# Neural-network predictions for materials that may not exist (not calculations)

At the ML-r2SCAN+rVV10 level, P42/mnm V8N(100) on P-1 In4Sn3O12(100) (remark: this method failed a lab check) shows a work of separation of 4.27 J/m².
At the ML-r2SCAN+rVV10 level, gallium phosphide (110) [F4̄3m] deposited on thorium oxytelluride (001) [P4/nmm] (remark: this method failed a lab check) shows a work of separation of 0.22 J/m².
According to ML-r2SCAN+rVV10, indium tantalate (111̄) [P2/c] deposited on indium phosphide (111)A [F4̄3m], lattice match 3 (remark: this method failed a lab check) has a work of separation of 1.02 J/m².
According to ML-r2SCAN+rVV10, Cmc21 SrBi2Ta2O9(100) on P42/mnm SnO2(110), fit 2 (remark: this method failed a lab check) has a work of separation of 1.73 J/m².
According to ML-r2SCAN+rVV10, aluminum niobate (201̄) [C2/m] deposited on gadolinium oxide (110) [Ia3̄] (remark: this method failed a lab check) has a work of separation of 1.65 J/m².
At the ML-r2SCAN+rVV10 level, sodium fluoride (100) [Fm3̄m] deposited on magnesium germanium phosphide (100) [I4̄2d] (remark: this method failed a lab check) shows a work of separation of 0.30 J/m².
At the ML-r2SCAN+rVV10 level, tristrontium silicate (110) [P4/ncc] deposited on magnesium sulfide (100) [Fm3̄m] (remark: this method failed a lab check) shows a work of separation of 0.81 J/m².
At the ML-r2SCAN+rVV10 level, molybdenum trioxide (100) [Pnma] deposited on hafnium trisulfide (001) [P2₁/m], lattice match 2 (remark: this method failed a lab check) shows a work of separation of 0.21 J/m².
At the ML-r2SCAN+rVV10 level, sodium iodide (100) [Fm3̄m] deposited on distrontium germanide (100) [Pnma] (remark: this method failed a lab check) shows a work of separation of 0.45 J/m².
At the ML-r2SCAN+rVV10 level, lithium bromide (110) [Fm3̄m] deposited on copper gallium oxide (011̄2) [R3̄m] (remark: this method failed a lab check) shows a work of separation of 0.52 J/m².
According to ML-r2SCAN+rVV10, P63mc CdSe(0001)A on R-3m SrZrN2(10-14) (remark: this method failed a lab check) has a work of separation of 0.89 J/m².
According to ML-r2SCAN+rVV10, titanium aluminide (101) [P4/mmm] deposited on calcium tungstate (001) [I4₁/a] (remark: this method failed a lab check) has a work of separation of 1.64 J/m².